# Machine-learning estimates for materials that may not exist (not simulated directly)

According to ML-r²SCAN+U, elpasolite Cs2KCuF6 has a bulk modulus of 42 GPa.